Estimates from a network trained on simulations for materials that may not exist.

[ML-DFT (r2SCAN)] tetragonal Ta-Co-Au compound Ta₄Co₃Au₂ [I4/mcm]: dielectric loss factor ε″ at 633 nm wavelength = 25.0
[ML-DFT (r2SCAN)] tetragonal Mg-Fe-Pd-Ir compound MgFePdIr [I4₁/a]: dielectric loss factor ε″ at 633 nm wavelength = 26.4
[ML-DFT (r2SCAN)] monoclinic barium aluminum gallium germanide Ba₂Al₄Ga₃Ge [P2/m]: dielectric loss factor ε″ at 633 nm wavelength = 27.6
[ML-DFT (r2SCAN)] Mg3Ge2Au [Fd-3m]: dielectric loss factor ε″ at 633 nm wavelength = 21.2
[ML-DFT (r2SCAN)] rhombohedral molybdenum nickel silicide Mo₄NiSi₂ [R3̄m]: dielectric loss factor ε″ at 633 nm wavelength = 28.2
[ML-DFT (r2SCAN)] Sc18AsPd10Pt5Au2 [Immm]: dielectric loss factor ε″ at 633 nm wavelength = 7.3
[ML-DFT (r2SCAN)] cubic scandium nickel germanide Sc₂NiGe [Fm3̄m]: dielectric loss factor ε″ at 633 nm wavelength = 11.4
[ML-DFT (r2SCAN)] Y2PtAgZn6 [C2/m]: dielectric loss factor ε″ at 633 nm wavelength = 14.4
[ML-DFT (r2SCAN)] orthorhombic La-Rh-Au compound La₄Rh₃Au [Pmm2]: dielectric loss factor ε″ at 633 nm wavelength = 24.4
[ML-DFT (r2SCAN)] tetragonal Ca-Mg-In-Cu compound CaMg₈In₂Cu₇ [I4/m]: dielectric loss factor ε″ at 633 nm wavelength = 17.5
[ML-DFT (r2SCAN)] Hf2V3Mo [R-3m]: dielectric loss factor ε″ at 633 nm wavelength = 36.4
[ML-DFT (r2SCAN)] AgV2In [Cmmm]: dielectric loss factor ε″ at 633 nm wavelength = 25.0
[ML-DFT (r2SCAN)] tetragonal lanthanum beryllium nickel germanide La₂BeNi₄Ge₃ [P4̄m2]: dielectric loss factor ε″ at 633 nm wavelength = 14.5
[ML-DFT (r2SCAN)] trigonal Sc-Pd-Ga compound Sc₂PdGa₃ [P3m1]: dielectric loss factor ε″ at 633 nm wavelength = 23.5
[ML-DFT (r2SCAN)] orthorhombic Nb-Al-Pt compound NbAl₃Pt₁₀ [Pmmm]: dielectric loss factor ε″ at 633 nm wavelength = 37.0
[ML-DFT (r2SCAN)] orthorhombic lanthanum palladium phosphide LaPd₅P₂ [Immm]: dielectric loss factor ε″ at 633 nm wavelength = 13.3